WPb3N4 (space group I-43m)
functional: ML-r²SCANh
electronic contribution to the dielectric constant: 8.4

β-In0.5Ga1.5O3/β-Al1.25In0.25Ga0.5O3 on β-Ga2O3(−201)
functional: an ML model of a dielectric-dependent hybrid with spin–orbit coupling
remark: this method failed a lab check
conduction band offset of the second layer with respect to the first layer: 0.93 eV

Ca5Si3 on AlP(001)
functional: ML-r²SCAN with HSE06 band edges
remark: this method failed a lab check
φBn: 0.59 eV

GaMgAgTe3 (space group Pm)
functional: ML-r²SCAN and HSE06
low-frequency dielectric constant: 9.6

bilayer YCI
functional: ML-r²SCAN+rVV10
remark: this method failed a lab check
ideal work of separation: 0.238 J/m2

In6TiSc2(116) surface (space group I41/amd)
functional: ML-r²SCAN
vacuum work function: 4.11 eV

Fe6Cd3AlS12O (space group Cmmm)
functional: ML-vdW-DF-cx
formation energy from the elements: -0.58 eV per atom

cubic lanthanum nitride (100)/rock-salt potassium fluoride (100) heterostructure
functional: ML-r²SCAN+rVV10 with HSE06 band edges
valence band offset of the film with respect to the substrate: 5.85 eV

CdZnTe2 (110)/dizirconium silicide interface
functional: ML-r²SCAN with HSE06 band edges
remark: this method failed a lab check
φBn: 0.43 eV

Bi2LaO4Cl(102) surface (space group P4/mmm), from the bulk band edges
functional: ML-HSE
ionization potential: 6.20 eV

K0.5Ag0.5NbO3/KTaO3 on Ba0.5Ca0.5GeO3(001)
functional: an ML model of a dielectric-dependent hybrid with spin–orbit coupling
remark: this method failed a lab check
conduction band offset of the second layer with respect to the first layer: 0.56 eV

K2Ba3LaTeAs3 (space group Fdd2)
functional: ML-r²SCAN+rVV10
K0: 28.7 GPa

MnP-type nickel monosilicide (111)/niobium (110) interface
functional: ML-r²SCAN+rVV10
remark: this method failed a lab check
work of separation W_sep: 4.23 J/m2

AgTa8Sr7F55 (space group Pa-3), F vacancy
functional: ML-DD-RSH-CAM
remark: further charges may be stable
(+/0) donor level above the valence band: 7.01 eV

amorphous Ti40Zr31Ta17Hf12 oxide
functional: ML-r²SCAN+rVV10
remark: a learned potential made the glass
formation energy E_f: -3.41 eV per atom

Cd2SeTe (110)/Hf4CuSi4 interface
functional: ML-r²SCAN
interface energy per unit area: 0.67 J/m2

CuLaBaTe2Se (space group Cmcm)
functional: ML-r²SCAN
αV/3 at 300 K: 15.3 10⁻⁶/K

Os2Tc4Ca3(110) surface (space group Immm)
functional: ML-RPBE
Ead of N using RPBE: -1.22 eV

lanarkite-type Pb2O5Se(100) surface
functional: ML-r²SCAN
ionization potential: 6.58 eV

AlMg2GaO6 (space group R3)
functional: ML-HSE
formation energy from the elements: -2.33 eV per atom

trigonal germanium dioxide (10-10)/cubic SrN2O6 (100) heterostructure
functional: ML-r²SCAN+rVV10 with HSE06 band edges
valence band offset of the film with respect to the substrate: -0.46 eV

AlGaSb2 (110)/iridium oxide interface
functional: ML-r²SCAN
interface energy per unit area: -4.56 J/m2

amorphous Si0.9Y0.1O1.95 on monolayer MoTe2
functional: ML-r²SCAN with hybrid band edges
remark: a learned potential made the glass; this method failed a lab check
conduction band offset of the insulator with respect to the semiconductor: 2.30 eV

TaMnSi3(061) surface (space group Cmmm)
functional: ML-r²SCAN
surface energy γ: 1.80 J/m2

LiIn3Sb2Te2 (space group P-4m2)
functional: ML-r²SCAN+rVV10
remark: without LO-TO splitting
ω_max(Γ): 314 cm^-1

Sn5U2MgSr2K4Te14 (space group P-1)
functional: ML-HSE
estimated energy band gap: 1.19 eV

amorphous germanium tantalum oxide (Ta/(Ge+Ta) = 0.27)
functional: an ML model of a learned potential
specific mass: 4.26 g/cm³

amorphous titanium strontium yttrium oxide (Sr/(Ti+Sr+Y) = 0.26, Y/(Ti+Sr+Y) = 0.09)
functional: ML-r²SCAN+rVV10
remark: a learned potential made the glass
Young's modulus (Y): 94 GPa

SnMgAg2Se4 (space group Pc), substitutional Sb impurity at the Sn site
functional: ML-r²SCAN with HSE06 band edges
remark: further charges may be stable
(+/0) donor level above the valence band: 0.92 eV

Ti7HfBa8S24 (space group I4mm)
functional: ML-r²SCANh
formation energy from the elements: -2.02 eV per atom

amorphous Zn81Ge19 oxide
functional: ML-r²SCAN+rVV10
remark: a learned potential made the glass
Young's modulus (Y): 85 GPa

Mg2SnO4 (space group P4122)
functional: ML-r²SCAN
shear modulus μ: 74 GPa